# Estimates from a network trained on simulations for materials that may not exist

ML-r²SCAN+rVV10 predicts that amorphous Mo73Hf16La11 oxide (remark: a learned potential made the glass) has a Young's modulus of 49.8 GPa.

ML-r²SCAN+rVV10 predicts that non-crystalline S57Te37Ag6 (remark: a learned potential made the glass) has a Young's modulus of 18.7 GPa.

ML-hybrid DFT (HSE06) predicts that the Ge_i defect in monoclinic Ag2Ti4O9 (C2/m) (remark: further charges may be stable) has a transition level above valence band (+1/0) of 2.41 eV.

ML-DFT (r2SCAN) predicts that the interface between Ir2Si and CdSe (000-1) has an interface energy of 1.22 J/m².